Neural-network predictions for possibly hypothetical materials (not calculations):

ML-r2SCAN meta-GGA run on amorphous As79La18Ta3 oxide (remark: a learned potential made the glass) finished: formation energy = -2.17 eV/atom
an ML model of a dielectric-dependent hybrid+SOC run on PbZrₓTi₁₋ₓO₃ (x = 0.75)/KTaₓNb₁₋ₓO₃ (x = 0.5) heterostructure grown on CaSnO₃(001) (remark: this method failed a lab check) finished: electron barrier from the first layer into the second = -0.79 eV
ML-r2SCAN meta-GGA run on amorphous Zr48Y25Si21Hf6 oxide (remark: a learned potential made the glass) finished: static dielectric constant = 17.4
ML-r2SCAN meta-GGA run on BaSrF₂ (No. 166) finished: shear modulus = 16.6 GPa
ML-r2SCAN meta-GGA run on a-SiO₂/(Sr,V)O_x/a-HfO₂ (Sr:V = 50:50 in the interlayer) (remark: a learned potential made the glass; this method failed a lab check; the HfO2 is largely crystalline) finished: threshold shift = -0.622 V
ML-r2SCAN+rVV10 run on La₄GeTe₂O (No. 10) finished: formation energy = -1.96 eV/atom
ML-r2SCAN with hybrid band edges run on a-P₂O₅/MoTe₂ monolayer insulator-semiconductor interface (remark: a learned potential made the glass; this method failed a lab check) finished: electron barrier = 1.96 eV
an ML model of a learned potential run on melt-quenched amorphous Si₃₂.₇Al₄.₅O₄₄.₆N₁₈.₂ finished: density = 2.56 g/cm³
ML-r2SCAN+D4 run on W₁₂Br₂Se₁₁S₁₁ (No. 157) finished: shear modulus = 30.7 GPa
ML-r2SCAN+rVV10 with HSE06 band edges run on Sb(0001) contact to GaTe monolayer (remark: this method failed a lab check) finished: electron barrier = 0.53 eV
ML-r2SCAN meta-GGA run on Y2Al6Sb (P63/mmc), (10-11) surface finished: surface energy = 0.95 J/m2
ML-r2SCAN+rVV10 run on CuSTe4 (C2/m) finished: plasma frequency = 5.66 eV
ML-DD-RSH-CAM run on double perovskite Ba₂InSbO₆, La(Ba) (remark: further charges may be stable) finished: transition level above valence band (+1/0) = 3.75 eV
ML-r2SCAN meta-GGA run on MgAu₂O₄ (No. 15), temperature: 300 finished: mean lattice thermal conductivity with one isotope of each element at 300 K by the Boltzmann equation in r2SCAN = 5.2 W/(m K)
ML-HSEsol run on HgZn₃Se₄ (No. 121) finished: formation energy = -0.71 eV/atom
ML-r2SCAN+rVV10 with HSE06 band edges run on monolayer WSSe (S side down) on Ru(10-11) (remark: this method failed a lab check) finished: electron barrier = 0.74 eV